Machine-learning estimates (not calculations)

formula  method  remark  W_sep [J/m^2]
bilayer Bi2SeS2  ML-r²SCAN+rVV10  this method failed a lab check  0.273
bilayer Mn(OH)2  ML-r²SCAN+rVV10  this method failed a lab check  0.568
bilayer ZrTeSe  ML-r²SCAN+rVV10  this method failed a lab check  0.295
bilayer AgC2H3O3  ML-r²SCAN+rVV10  this method failed a lab check  0.369
bilayer V3IrS8  ML-r²SCAN+rVV10  this method failed a lab check  0.368
bilayer SbOBr  ML-r²SCAN+rVV10  this method failed a lab check  0.278
bilayer VBr2  ML-r²SCAN+rVV10  this method failed a lab check  0.205
bilayer Ta3WSe8  ML-r²SCAN+rVV10  this method failed a lab check  0.363
bilayer Na2Hf(OH)6  ML-r²SCAN+rVV10  this method failed a lab check  0.456
bilayer AlSe  ML-r²SCAN+rVV10  this method failed a lab check  0.224
bilayer Mg2In2S5  ML-r²SCAN+rVV10  this method failed a lab check  0.325
bilayer NiBr2  ML-r²SCAN+rVV10  this method failed a lab check  0.220
bilayer VAgBi2Te6  ML-r²SCAN+rVV10  this method failed a lab check  0.352
bilayer ScPSe4  ML-r²SCAN+rVV10  this method failed a lab check  0.249
bilayer TaMnS3  ML-r²SCAN+rVV10  this method failed a lab check  0.338
bilayer LiReO2F4  ML-r²SCAN+rVV10  this method failed a lab check  0.296
2L-CuBiP2Se6 (SG 148)  ML-r²SCAN+rVV10  this method failed a lab check  0.271
bilayer ZrTiSe4  ML-r²SCAN+rVV10  this method failed a lab check  0.310
bilayer YSe3  ML-r²SCAN+rVV10  this method failed a lab check  0.372
bilayer ZnAl2S4 (group 160)  ML-r²SCAN+rVV10  this method failed a lab check  0.449
bilayer Ag2WS4  ML-r²SCAN+rVV10  this method failed a lab check  0.232
bilayer FeAl2S4  ML-r²SCAN+rVV10  this method failed a lab check  0.265
bilayer Hf3IrTe8  ML-r²SCAN+rVV10  this method failed a lab check  0.346
bilayer NbBiSe5  ML-r²SCAN+rVV10  this method failed a lab check  0.331
bilayer TiTeS  ML-r²SCAN+rVV10  this method failed a lab check  0.319
bilayer TcSe3F  ML-r²SCAN+rVV10  this method failed a lab check  0.304
bilayer SiAs2  ML-r²SCAN+rVV10  this method failed a lab check  0.291
bilayer SnPHO3  ML-r²SCAN+rVV10  this method failed a lab check  0.320
bilayer SiF4  ML-r²SCAN+rVV10  this method failed a lab check  0.198
bilayer AlS  ML-r²SCAN+rVV10  this method failed a lab check  0.225
bilayer TaFeTe4  ML-r²SCAN+rVV10  this method failed a lab check  0.360